Se38As32S30 glass / ML-r2SCAN+D3 (remark: a learned potential made the glass) / estimated E_gap (excl. tail states): 1.82 eV
C2 Mo1 Re2 (P63/mmc), (20-23) surface plane / ML-DFT-r2SCAN / E_surf: 3.74 J/m^2
PbGe0.25Hf0.75O3/Ag0.5Na0.5TaO3 heterojunction grown on K0.5Na0.5NbO3(001) / an ML model of a dielectric-dependent hybrid + SOC (remark: this method failed a lab check) / hole barrier from PbHf0.75Ge0.25O3 into Na0.5Ag0.5TaO3: 0.38 eV
Be1 Ga2 Pt4 Si1 (P21), (001) surface plane / ML-DFT-PBEsol / work function φ: 4.72 eV
Ac1 F7 Ir1 (P-4) / ML-DFT-r2SCAN / effective mass of a hole (m*h): 28.3 m_e
SiSe2 (010) [Ibam] with a Rh2P (111) [Fm-3m] overlayer / ML-r2SCAN+rVV10 with HSE06 band edges (remark: this method failed a lab check) / n-type barrier height: 0.64 eV
CdTc on a HfO2 substrate, interfacial oxygen 7 nm⁻² / ML-DFT-r2SCAN (remark: a learned potential made the glass; this method failed a lab check) / effective gate work function φm,eff: 4.74 eV
Ba5 Sb3 (P63/mcm) / ML-r2SCAN+rVV10, quasi-harmonic to first order / αV/3 at room temperature (r2SCAN): 16.6 10⁻⁶/K